# Learned estimates of DFT results for possibly hypothetical materials

| Crystal | Theory | Remark | Result |
|---|---|---|---|
| junction between Ga0.5In0.5As and Ga0.5Al0.5As, strained to GaAs (110) | ML-HSE06 + spin-orbit coupling | this method failed a lab check | electron barrier from the first layer into the second 0.66 eV |
| a-Sc0.7Al0.3O1.5/GaN | ML-r²SCAN with hybrid band edges | a learned potential made the glass; this method failed a lab check | electron barrier 2.00 eV |